Approximate values: calculated results with some random noise added.

The approximate DFT (r2SCAN) energy of the Ga-site substitutional defect in the fourth atomic layer on the GaSb side, relative to the primary interface site for scandium occupying the gallium site at the boundary between the InAs layer and the underlying GaSb(001) (1.33×10¹⁴ per cm²) is about 0.0 eV.
Note on Al- or Ga-site In at the Al0.5Ga0.5As-on-GaAs(001) interface (1.56×10¹⁴ per cm²): energy for Ga-site substitution in the GaAs interior with respect to the main interfacial site with approximate DFT (r2SCAN) is 0.1 eV.
At the approximate DFT (r2SCAN) level, the energy for N-site substitution in the Al0.25Ga0.75N interior with respect to the main interfacial site for phosphorus occupying the nitrogen site at the boundary between the Al0.25Ga0.75N layer and the underlying GaN(0001) (2.85×10¹⁴ per cm²) is 0.40 eV.
With exchange and correlation described by approximate DFT (r2SCAN), the energy for In-site substitution in the In0.5Ga0.5As interior with respect to the main interfacial site for Mg in place of Al, Ga or In at the interface of In0.5Al0.5As on In0.5Ga0.5As(001) (1.44×10¹⁴ per cm²) is 0.10 eV.
Result for Al- or Ga-site Ge at the Al0.5Ga0.5As-on-GaAs(001) interface (1.56×10¹⁴ per cm²), approximate hybrid DFT (HSE06) level, energy for Ga-site substitution in the GaAs interior with respect to the main interfacial site: 0.02 eV.
The approximate DFT (r2SCAN) functional places the energy for As-site substitution in the In0.5Ga0.5As interior with respect to the main interfacial site for As- or P-site Te at the In0.5Ga0.5As-on-InP(001) interface (1.43×10¹⁴ per cm²) at about -0.11 eV.
For Bi in place of Ge or Si at the interface of Si0.75Ge0.25 on Si(001) (1.69×10¹⁴ per cm²) (remark: the alloy is an ordered stand-in), the approximate DFT (r2SCAN) energy for Ge-site substitution in the Si0.75Ge0.25 interior with respect to the main interfacial site is 0.06 eV.
Checked the approximate hybrid DFT (HSE06) energy for In-site substitution in the InP interior with respect to the main interfacial site for Al- or In-site B at the In0.5Al0.5As-on-InP(001) interface (1.43×10¹⁴ per cm²) and got about 0.10 eV.
